Output of a DFT surrogate for known or invented materials (not calculations):

[ML-r2SCAN+rVV10] Lu2CdSe4 (Iba2): predicted energy band gap = 1.47 eV
[ML-r2SCAN+rVV10] Ag4Mn3Te8 (R-3m): predicted energy band gap = 0.00 eV